# Output of a DFT surrogate for known or invented materials (not calculations)

intermetallic Ta4Nb3Sn in P4/mmm, #123
functional: ML-r2SCAN
density of states at the Fermi level: 0.98 per eV per atom

intermetallic CsTi3GaBi4 in P6/mmm, #191
functional: ML-r2SCAN+rVV10
density of states at the Fermi level: 0.484 per eV per atom

Ca3ZrGa8 in P21/c
functional: ML-r2SCAN
density of states at the Fermi level: 0.363 per eV per atom

Ca2PdSi in Amm2
functional: ML-r2SCAN
density of states at the Fermi level: 0.516 per eV per atom

P2V3S6 in P63/mcm, #193
functional: ML-r2SCAN
density of states at the Fermi level: 0.310 per eV per atom

intermetallic Mg5PdAl in P4/mmm, #123
functional: ML-r2SCAN
density of states at the Fermi level: 0.333 per eV per atom

Pd4PtBi3Sn in P63/mmc
functional: ML-r2SCAN+rVV10
density of states at the Fermi level: 0.433 per eV per atom

ZnInCoPd4Au4 in Pm
functional: ML-r2SCAN
density of states at the Fermi level: 0.326 per eV per atom

As2CoN in P4/mmm, #123
functional: ML-r2SCAN+rVV10
density of states at the Fermi level: 0.348 per eV per atom

intermetallic LaNiGa in P21/c, #14
functional: ML-r2SCAN
density of states at the Fermi level: 0.447 per eV per atom

Na2LuCu2Mo6S12 in P-3m1, #164
functional: ML-r2SCAN+D4
density of states at the Fermi level: 0.373 per eV per atom

CaScMn2P3Au2 in P4/nmm, #129
functional: ML-r2SCAN
density of states at the Fermi level: 0.268 per eV per atom